Task: estimate the ML-DFT (r2SCAN) result for the SiGe(001)–ZrRu2 interface.
Answer: specific interface energy γi 0.0 J m⁻²